Ca2SiH8C24 (Fm-3m), (110) surface, from the bulk band edges by ML-r2SCAN → E<sub>vac</sub> − E<sub>VBM</sub> 5.0 eV
CuAu(101) deposited on Sr-terminated SrZrO<sub>3</sub>(101) (orthorhombic perovskite type) by ML-r2SCAN+rVV10 with HSE06 band edges → Φ<sub>Bn</sub> 2.3 eV